Estimates for ideal, clean interfaces

ζ-Fe2N-type W2C(101)/trigonal Hf2N2S(0001) interface by estimated r2SCAN+rVV10 (remark: this method failed a lab check: work of separation) → work of separation W_sep 3.12 J m-2
wurtz-stannite AgCd2GaS4(110)/monoclinic Ga2O3(100) interface by estimated r2SCAN+rVV10 → work of separation W_sep 0.41 J m-2
rhombohedral RbHoSe2(10-11)/trigonal MgAl2C2(10-11) interface by estimated r2SCAN+rVV10 → work of separation W_sep 0.51 J m-2
cubic SrTl(110)/tetragonal Na2HgO2(110) interface by estimated r2SCAN+rVV10 (remark: this method failed a lab check: work of separation) → work of separation W_sep 1.02 J m-2
cubic Fe(110)/monoclinic YTaO4(010) interface by estimated r2SCAN+rVV10 (remark: this method failed a lab check: work of separation) → work of separation W_sep 1.12 J m-2
Fdd2 Sr3As4(010) on P63mc MgTe(10-10) by estimated r2SCAN+rVV10 → work of separation W_sep 0.77 J m-2
I4/mmm Y2BiO2(101) on Pca21 ZrO2(100) by estimated r2SCAN+rVV10 (remark: this method failed a lab check: work of separation) → work of separation W_sep 1.79 J m-2
cubic TaC(100)/cubic MgSe(100) interface by estimated r2SCAN+rVV10 (remark: this method failed a lab check: work of separation) → work of separation W_sep 0.64 J m-2
hexagonal V2AlC(0001)/monoclinic MoO2(10-1) interface by estimated r2SCAN+rVV10 → work of separation W_sep 4.66 J m-2
I4/m Ti5Se4(110) on R32 Ni3S2(10-11) by estimated r2SCAN+rVV10 → work of separation W_sep 1.02 J m-2
orthorhombic CuSe2(001)/tetragonal TaP(101) interface by estimated r2SCAN+rVV10 → work of separation W_sep 2.94 J m-2
cubic Cu3Au(111)/cubic Fe(111) interface by estimated r2SCAN+rVV10 → work of separation W_sep 3.07 J m-2
cubic Ir(110)/orthorhombic MoO3(100) interface by estimated r2SCAN+rVV10 (remark: this method failed a lab check: work of separation) → work of separation W_sep 1.7 J m-2
cubic BaSnO3(100)/orthorhombic LaOS(201) interface by estimated r2SCAN+rVV10 → work of separation W_sep 1.7 J m-2
face-centered cubic Ag(110)/hexagonal CdSe(11-20) interface by estimated r2SCAN+rVV10 (remark: this method failed a lab check: work of separation) → work of separation W_sep 0.86 J m-2
MAX-phase Ti2GaN(10-11)/tetragonal TaO2(110) interface by estimated r2SCAN+rVV10 → work of separation W_sep 1.87 J m-2
tetragonal KAlF4(001)/cubic PbTe(100) interface by estimated r2SCAN+rVV10 → work of separation W_sep 0.16 J m-2
hexagonal LaCu2(0001)/rhombohedral SnSb2Te4(0001) interface by estimated r2SCAN+rVV10 (remark: this method failed a lab check: work of separation) → work of separation W_sep 1.75 J m-2
orthorhombic BaZnF4(010)/orthorhombic LaLuO3(001) interface by estimated r2SCAN+rVV10 → work of separation W_sep 1.05 J m-2
P63mc GaN(10-10) on Fm-3m HfO2(111) by estimated r2SCAN+rVV10 → work of separation W_sep 1.72 J m-2
cubic HoTl(100)/hexagonal Co(0001) interface by estimated r2SCAN+rVV10 → work of separation W_sep 3.37 J m-2
cubic Si(111)/trigonal BaMg2As2(0001) interface by estimated r2SCAN+rVV10 → work of separation W_sep 1.41 J m-2
cubic Nb3Pt(100)/rhombohedral NaScO2(10-14) interface by estimated r2SCAN+rVV10 (remark: this method failed a lab check: work of separation) → work of separation W_sep 1.31 J m-2
cubic HoTl(111)/hexagonal C(0001) interface by estimated r2SCAN+rVV10 → work of separation W_sep 0.74 J m-2
orthorhombic ZnAs(100)/cubic BeSe(110) interface by estimated r2SCAN+rVV10 → work of separation W_sep 0.4 J m-2
layered LiNbO2(0001)/tetragonal CuGaS2(101) interface by estimated r2SCAN+rVV10 → work of separation W_sep 0.71 J m-2
hexagonal Nb4AlC3(0001)/tetragonal CuAlS2(101) interface by estimated r2SCAN+rVV10 (remark: this method failed a lab check: work of separation) → work of separation W_sep 2.29 J m-2
cubic TiW(110) [bcc (110)]/orthorhombic Pd2B(110) interface by estimated r2SCAN+rVV10 → work of separation W_sep 3.74 J m-2
α-Al(100)/tetragonal Ir3Si(101) interface by estimated r2SCAN+rVV10 → work of separation W_sep 4.45 J m-2
B1 MgO(100)/rhombohedral NiCl2(0001) interface by estimated r2SCAN+rVV10 → work of separation W_sep 0.4 J m-2
P63/mmc Tm(0001) on I4/mmm TiGa3(112) by estimated r2SCAN+rVV10 → work of separation W_sep 2.92 J m-2
hexagonal TaB2(10-11)/face-centered cubic Pd(110) interface by estimated r2SCAN+rVV10 → work of separation W_sep 3.44 J m-2